| Formula | Space group | Case | Method | Remark | Result |
|---|---|---|---|---|---|
| cubic Au3Y3As4 | I-43d, No. 220 | - | ML-r²SCAN and r²SCAN+rVV10 | - | static dielectric constant 32 |
| orthorhombic Sm8Te9Se3 | Pban, No. 50 | - | ML-HSE06+D3 | - | formation energy -1.8 eV/atom |
| tetragonal MnZnSe2 | I-42d, No. 122 | (102)-oriented surface | ML-r²SCAN | - | surface energy 0.5 J/m2 |
| hexagonal sodium fluoride | P6_3/mmc, No. 194 | - | ML-r²SCAN+rVV10 | - | formation energy -2.9 eV/atom |
| YAg on β-Ga2O3(100) | - | - | ML-r²SCAN | - | interface energy -5.1 J/m² |
| K3Nb2BiS7O4 | Pmc21 | at 300 K | ML-r²SCAN | - | isotopically pure lattice thermal conductivity 0.7 W/(m K) |
| orthorhombic dipotassium diselenide | Pbam, No. 55 | - | ML-HSEsol | - | static dielectric constant 7 |
| LaAuTe2 | Pm | - | ML-r²SCAN | - | static dielectric constant 23 |
| CaGaTaO5 | P-1 | Zr on Ca's site | ML-r²SCAN with HSE06 band edges | further charges may be stable | transition level above valence band (+1/0) 4.8 eV |
| CaAl2 on N-terminated diamond(001) | - | - | ML-r²SCAN | - | interface energy 1.9 J/m² |
| tetragonal Rh2ScSr | P4/mmm, No. 123 | - | ML-r²SCAN | - | bulk modulus 89 GPa |
| interface between Y3Mo and Al2O3 | - | - | ML-r²SCAN | a learned potential made the glass | unrelaxed work of separation 3.6 J/m² |